Neither calculated nor measured, every value below is a machine-learned model's estimate of what the named method would find. Some random noise has been added.

Modelling the B-on-Ge substitution at the interface of HfGa2 on Ge(001) (remark: an idealized interface) with estimated r2SCAN, one finds that the interfacial dopant segregation energy is -1.07 eV.
Entry for a layer of Pd(001) on a substrate of TaN-ended TaN(10-11) (tungsten carbide structure) with 2.2 S atoms per square nanometre sandwiched between them (remark: not checked against measurements): estimated r2SCAN relaxed interfacial work of separation = about 2.04 J/m².
In the estimated HSE06 description of the Al2V complex in Ge (Fd-3m) with one Cu atom in an interstitial position attached, the trap binding energy (last interstitial only, all species neutral, positive if trapped) is 2.6 eV.
Method: estimated r2SCAN; property: interface segregation energy (referenced to the dopant inside the semiconductor, negative if the best interface site attracts it); structure: a single Fe interstitial at the SiGe(110) face beneath a layer of GdSi (FeB type) (remark: an idealized interface); value: about -3.1 eV.
Property: relaxed separation work; system: the Na(110)/corundum-type Al2O3(0001) boundary decorated with O at an areal density of 7.2 nm^-2 (remark: not checked against measurements); estimated r2SCAN value: 2.4 J/m².
The estimated r2SCAN functional places the interface segregation energy for substitutional Al on the Si site at the interface of SrSi on Si(110) (remark: an idealized interface) at -1.30 eV.
For the Ta(110)/BaO-ended cubic perovskite-type BaTiO3(001) stack with 7.4 atoms of O per square nanometre between the layers (remark: not checked against measurements), the relaxed adhesion energy (work per area to split the interface, minimized over which surface keeps the impurity) expected from estimated r2SCAN is about 0.5 J/m2.
If you need the interstitial detachment energy (cost of moving the added interstitial far from the cluster, all species neutral) for a vacancy whose nearest neighbours include three Mg in Si with interstitial Ni attached, estimated HSE06 gives about 1.4 eV.
With the estimated HSE06 functional, the capture energy (drop in energy on adding one neutral interstitial to the neutral cluster) for the O interstitial attached to a monovacancy with two N substituted in its first shell in Ge works out to 2.2 eV.
We consider the Co interstitial added to the dopant-decorated vacancy SV in silicon, for which the estimated HSE06 attachment energy (one extra neutral interstitial joining a neutral cluster, positive if bound) is about 3.45 eV.
Using estimated HSE06, we find that the defect binding energy (pair and separate parts all uncharged, positive means bound) for a single Na atom replacing B paired with an empty N lattice site at nearest-neighbour distance in BN (F-43m) is 7.56 eV.
